Properties predicted by machine learning for real and hypothetical materials (not first-principles results)

crystal  space group  case  method  remark  E(+/0) - E_VBM [eV]
Ba2Y(SiO3)2F3  Pbcn  missing O atom (v_O)  ML-r²SCAN with HSE06 band edges  further charges may be stable  3.32
AgCuGa2O4  P-6m2  Sr dopant on an Ag site (Sr_Ag)  ML-hybrid DFT (HSE06)  further charges may be stable  1.55
BiGa2S4  P4/nnc  F dopant on a S site (F_S)  ML-hybrid DFT (HSE06)  further charges may be stable  2.12
ordered ZrSe0.5S1.5  C2/m  F dopant on a S site (F_S)  ML-r²SCAN+rVV10 with HSE06 band edges  further charges may be stable  1.30
Bi25GaO39  P1  F dopant on an O site (F_O)  ML-r²SCAN with HSE06 band edges  further charges may be stable  3.16
Er2WO6  P212121  W on Er's site  ML-hybrid DFT (HSE06)  further charges may be stable; 4f levels left out  3.87
La6MoO12  R-3  Zr on La's site  ML-hybrid DFT (HSE06)  further charges may be stable  2.74
ThIrSb  F-43m  H at an interstitial site (H_i)  ML-DD-RSH-CAM  further charges may be stable  0.79
C4H5N9Be  P21/c  missing H atom (v_H)  ML-hybrid DFT (HSE06)  further charges may be stable  1.75
MnGeTe3  P21/c  In dopant on a Mn site (In_Mn)  ML-r²SCAN+rVV10 with HSE06 band edges  further charges may be stable  0.53
ordered Hg0.25Zn0.75Se  I-42m  native Zn interstitial (Zn_i)  ML-hybrid DFT (HSE06)  further charges may be stable  1.60
K2AgGaAt6  R-3m  native Ag interstitial (Ag_i)  ML-hybrid DFT (HSE06)  further charges may be stable  0.97
Mg6SeS5  C2/m  Yb dopant on a Mg site (Yb_Mg)  ML-r²SCAN with HSE06 band edges  further charges may be stable  1.62
RbGaCr2O8  C2/m  P dopant on a Cr site (P_Cr)  ML-hybrid DFT (HSE06)  further charges may be stable  0.46
Li2Ti6O13  C2/m  H at an interstitial site (H_i)  ML-r²SCAN with HSE06 band edges  further charges may be stable  3.92
Ba4Ga6As12Te  I-43m  Se dopant on an As site (Se_As)  ML-r²SCAN with HSE06 band edges  further charges may be stable  0.86
IrSe2F  C2/m  O on F's site  ML-hybrid DFT (HSE06)  further charges may be stable  0.08
CdInPSe  R3m  Al dopant on a Cd site (Al_Cd)  ML-hybrid DFT (HSE06)  further charges may be stable  1.34
In2Te5O13  P21/m  native In interstitial (In_i)  ML-r²SCAN+rVV10 with HSE06 band edges  further charges may be stable  2.89
Y2(CO3)3  I213  Co on Y's site  ML-r²SCAN with HSE06 band edges  further charges may be stable  1.91
Zn2MoO4(TeO3)  P21  N dopant on an O site (N_O)  ML-r²SCAN with HSE06 band edges  further charges may be stable  1.28
Sr3P4  Fdd2  C on P's site  ML-hybrid DFT (HSE06)  further charges may be stable  0.71
Ba(ClO4)2  Fddd  Cl-on-O antisite (Cl_O)  ML-r²SCAN+rVV10 with HSE06 band edges  further charges may be stable  2.78
ordered Hg0.5Mg0.5Te  P3m1  Ho dopant on a Mg site (Ho_Mg)  ML-hybrid DFT (HSE06)  further charges may be stable; 4f levels left out  1.10
AlSb  P63mc  Si dopant on an Al site (Si_Al)  ML-r²SCAN with HSE06 band edges  further charges may be stable  1.29
SrS  Fm-3m  N dopant on a S site (N_S)  ML-DD-RSH-CAM  further charges may be stable  1.45
SiC  P3  P dopant on a C site (P_C)  ML-hybrid DFT (HSE06)  further charges may be stable  2.79
Ag2ZnSiTe4  I-4  P dopant on a Si site (P_Si)  ML-hybrid DFT (HSE06)  further charges may be stable  0.76
ordered In0.25Al0.75As  P-43m  native As interstitial (As_i)  ML-hybrid DFT (HSE06)  further charges may be stable  0.98
MgScTiS4  Pm  Ti-on-S antisite (Ti_S)  ML-r²SCAN+rVV10 with HSE06 band edges  further charges may be stable  1.22
CdSnTeO6  P312  O vacancy  ML-hybrid DFT (HSE06)  further charges may be stable  2.01
AlPO4  P-42c  Cl dopant on an O site (Cl_O)  ML-hybrid DFT (HSE06)  further charges may be stable  4.36